{"formula": "strontium ruthenium zinc arsenide (SrRuZnAs2)", "sg": "P-4m2", "xc": "ML-DFT-r2SCAN", "solar absorptivity of the opaque material [%]": 51.2}
{"formula": "Sr-Mn-Ga-Ni compound Sr10Mn18Ga4Ni5", "sg": "I4/mmm", "xc": "ML-DFT-r2SCAN", "solar absorptivity of the opaque material [%]": 48.0}